Machine-learning estimates, not calculations

The As-Be pair (As_{Si}–Be_{C}) in 4H-SiC [P63mc, No. 186] was studied in surrogate hybrid DFT (HSE06), where its association energy (energy released on pairing) for neutral defects equals 3.81 eV.

Within surrogate hybrid DFT (HSE06), the N-Sr pair (N_{O}–Sr_{Ge}) in hexagonal GeO2 is found to have an association energy (energy released on pairing) for N_{O}⁰ + Sr_{Ge}¹⁻ ⇌ (N_{O}-Sr_{Ge})¹⁻ of 1.36 eV.